Estimates for ideal, clean interfaces

Task: estimate the ML-estimated r²SCAN+rVV10 result for Pnma SnSe(100) on F-43m ZnTe(110).
Answer: interface separation energy 0.26 J m⁻²

Task: estimate the ML-estimated r²SCAN+rVV10 result for Ta₂Si(101) (I4/mcm) covered by Ti₂N(110) (P4₂/mnm).
Answer: interface separation energy 4.28 J m⁻²

Q: What does ML-estimated r²SCAN+rVV10 give for a film of La(111) on baddeleyite-structured ZrO₂(−111) (remark: this method failed a lab check: a work of adhesion's change between two substrates)?
A: The work of interfacial separation per unit area is 1.54 J m⁻².

Q: What does ML-estimated r²SCAN+rVV10 give for Cmcm Y3Ge4(001) on Fm-3m Ag(111)?
A: The interface separation energy is 1.7 J m⁻².

Task: estimate the ML-estimated r²SCAN+rVV10 result for LaPb₃(110) (Pm-3m) covered by PdGe(111) (Pnma).
Answer: interface separation energy 1.98 J m⁻²

Q: What does ML-estimated r²SCAN+rVV10 give for BN(0001) (P6₃/mmc) covered by Li₂ZrF₆(10-10) (P-31m)?
A: The interface separation energy is 0.25 J m⁻².

Q: What does ML-estimated r²SCAN+rVV10 give for PdCoO₂(01-12) (R-3m) covered by Zr₂Ni(211) (I4/mcm)?
A: The interface separation energy is 4.19 J m⁻².

Task: estimate the ML-estimated r²SCAN+rVV10 result for KSmS₂(10-14) (R-3m) covered by V₂GaC(10-10) (P6₃/mmc) (remark: this method failed a lab check: work of separation).
Answer: interface separation energy 0.72 J m⁻²

Q: What does ML-estimated r²SCAN+rVV10 give for Cmcm Nb2B3(010) on Pnnm CuSe2(001)?
A: The interface separation energy is 3.34 J m⁻².

Q: What does ML-estimated r²SCAN+rVV10 give for a film of Pb(001) on PdSi(111) (remark: this method has passed no lab check, and failed one on pairs that react)?
A: The work of interfacial separation per unit area is 1.4 J m⁻².

Q: What does ML-estimated r²SCAN+rVV10 give for V(100) (Im-3m) covered by Cu₆Sn₅(110) (C2/c)?
A: The interface separation energy is 3.44 J m⁻².

Q: What does ML-estimated r²SCAN+rVV10 give for P-421m BaSe3(101) on Fm-3m SrCl2(111)?
A: The interface separation energy is 0.29 J m⁻².